BaBi7O (space group No. 164); ML-r2SCAN; plasma frequency ω_p 1.64 eV
Si0.56La0.35Y0.09O1.208N0.381 glass; ML-r2SCAN (remark: a learned potential made the glass); ε_s 14.3
W2C(010) on top of WN(0001), lattice match 2; ML-r²SCAN+rVV10 (remark: this method failed a lab check); ideal work of separation 6.39 J/m^2
SrHf0.5Ge0.5O3/NaTaO3 heterojunction grown on SrGeO3(001); an ML model of a dielectric-dependent hybrid + spin-orbit coupling (remark: this method failed a lab check); valence band lineup (SrHf0.5Ge0.5O3 measured from NaTaO3) 0.02 eV
50.3SnO2·40.4MgO·9.3In2O3 glass; ML-r²SCAN+rVV10 (remark: a learned potential made the glass); formation energy relative to the pure elements -2.11 eV per atom
amorphous Hf50Y32Al18 oxide; ML-r²SCAN with HSE06's shift (remark: a learned potential made the glass; this method failed a lab check); estimated Tauc band gap 5.59 eV
In2Ge (space group No. 62), (011) surface; ML-r2SCAN; WF 4.08 eV
NaLaSn2(P2Se6)(P2S6) (space group No. 1); ML-r2SCAN; formation enthalpy -0.68 eV per atom
TlMg(SO4)Cl (space group No. 14); ML-HSE06; estimated VBM–CBM gap 5.91 eV
La2PdPtP2 (space group No. 187); ML-r2SCAN; plasma frequency ω_p 2.39 eV
Dy3Ir4Au12 (space group No. 194); ML-r2SCAN; modulus of rigidity 39.7 GPa
Cd3TeAs4Se6O2 (space group No. 161), carbon replacing oxygen (C_O); ML-r²SCAN+rVV10 with HSE06 band edges (remark: further charges may be stable); (0/1−) defect level above the top of the valence band 0.55 eV
LiNiAl4As2 (space group No. 164); ML-r2SCAN; modulus of rigidity 44.2 GPa
Hf3Si2(100) on top of WC(10-10); ML-r²SCAN+rVV10 (remark: this method failed a lab check); ideal work of separation 4.26 J/m^2
amorphous Zr76N24; ML-r2SCAN (remark: a learned potential made the glass); mass density 6.44 g/cm³
delafossite-type PtCoO2(11−20)–Ir(001) interface; ML-r²SCAN+rVV10 (remark: this method failed a lab check); ideal work of separation 3.10 J/m^2
CaScHfN3 (space group No. 151); ML-r²SCAN+rVV10; estimated VBM–CBM gap 0.76 eV
iridium (space group No. 229), single tantalum impurity atom; ML-r2SCAN; E_sol relative to the pure solute element -2.48 eV
InP/Ge on In0.2325Ga0.7675As(001); ML-HSE06 + spin-orbit coupling (remark: this method failed a lab check); valence band lineup (InP measured from Ge) -0.90 eV
Y8CuP5S3 (space group No. 194), (10-12) surface; ML-r²SCAN+rVV10; γ_surf 1.38 J/m^2
amorphous Si89H11 at 2.191 g/cm³; ML-r²SCAN+rVV10 (remark: a learned potential made the glass); Young's modulus E 101 GPa
praseodymium scandium oxide (space group No. 62), (121) surface; ML-r²SCAN+rVV10 (remark: 4f levels left out); ionization energy 6.21 eV
Al5O6(BO3) (space group Cmc21); ML-HSE06; estimated VBM–CBM gap 6.67 eV
Bi2Ru2O7 (space group Fd-3m), neutral Ru vacancy, Ru-rich; ML-r2SCAN; formation energy 3.23 eV
Mg17Co9Se74 glass; ML-r²SCAN+rVV10 (remark: a learned potential made the glass); formation energy relative to the pure elements -0.39 eV per atom
ZrTiSi4 (space group No. 38), paired Si-on-Ti and Ti-on-Si antisites, charge: 0; ML-r2SCAN; energy cost of swapping two nearby atoms 2.96 eV
GdNpO4 (space group No. 123), lutetium replacing gadolinium (Lu_Gd); an ML model of the study of a defect (r²SCAN, against HSE06's band edges, with one trapped carrier's self-interaction removed) (remark: further charges may be stable); formation energy of the defect with the Fermi level at mid-gap, under growth conditions that favour it 0.23 eV
Ac2Mg2Te (space group R-3m), (01-18) surface; ML-r²SCAN+rVV10; WF 3.09 eV
Nb3Ir on top of CdSe(0001); ML-r²SCAN with HSE06 band edges (remark: this method failed a lab check); E_c − E_F at the interface -0.48 eV
67.5TeO2·27.4Al2O3·5.1HfO2 glass; ML-r²SCAN with HSE06's shift (remark: a learned potential made the glass; this method failed a lab check); estimated Tauc band gap 3.89 eV
Ca2Ir2Ga (space group No. 71), (001) surface; ML-r2SCAN; γ_surf 0.89 J/m^2
K3Na3Sb2S8 (space group No. 150), at 300 K; ML-r²SCAN+rVV10; κ_lat without phonon-isotope scattering 0.43 W/(m K)